Machine-learning estimates, not calculations

At the estimated r²SCAN+rVV10 level, the P4/mmm TiAl(110)/Pnma ThSe$_{2}$(100) interface (remark: this method failed a lab check: work of separation) shows an ideal work of separation of 1.1 J/m^2.